# Estimates from a network trained on simulations for known or invented materials (not simulated directly)

[ML-r²SCAN] Ba2LiBeBi2B3O11 (Immm): electron density-of-states effective mass = 1.46 mₑ
[ML-r²SCAN+rVV10] Cs3TlBr6 (P21/c): electron density-of-states effective mass = 1.14 mₑ
[ML-r²SCAN] BaLa2PdO5 (P4/mbm): electron density-of-states effective mass = 10.7 mₑ
[ML-r²SCAN] NbPtAl (F-43m): electron density-of-states effective mass = 0.43 mₑ
[ML-r²SCAN+U] Na2MnGa2O6 (C2/m): electron density-of-states effective mass = 7.4 mₑ
[ML-r²SCAN] La3Ga2W2N9 (C2): electron density-of-states effective mass = 2.27 mₑ
[ML-r²SCAN] RbVF6 (R-3m): electron density-of-states effective mass = 22.3 mₑ
[ML-r²SCAN+U] Cu2In3V(AsO4)6 (C2221): electron density-of-states effective mass = 11.9 mₑ
[ML-r²SCAN+rVV10] SnZnO2 (P-4m2): electron density-of-states effective mass = 0.79 mₑ
[ML-r²SCAN+rVV10] C12H16F6Sb2O4V2 (P-1): electron density-of-states effective mass = 9.3 mₑ
[ML-r²SCAN] Rb2NaNpO4 (Cmmm): electron density-of-states effective mass = 12.3 mₑ
[ML-r²SCAN+rVV10] Fr2TcBr6 (Fm-3m): electron density-of-states effective mass = 3.4 mₑ
[ML-r²SCAN] BaIn2As2O7 (R32): electron density-of-states effective mass = 1.58 mₑ
[ML-r²SCAN+rVV10] RbSH2 (C2): electron density-of-states effective mass = 0.60 mₑ
[ML-r²SCAN] CaLu2HfSe6 (C2): electron density-of-states effective mass = 1.27 mₑ
[ML-r²SCAN+rVV10] CsNbHSe3 (C2/m): electron density-of-states effective mass = 1.88 mₑ